Surrogate-model predictions (not first-principles results)

With ML-HSE06 + spin-orbit coupling, we obtain for Si0.0625Ge0.9375/Si0.5Ge0.5 on Ge0.9375Sn0.0625(001) (remark: this method failed a lab check) a CBO (Si₀.₅Ge₀.₅ relative to Si₀.₀₆₂₅Ge₀.₉₃₇₅) of -0.34 eV.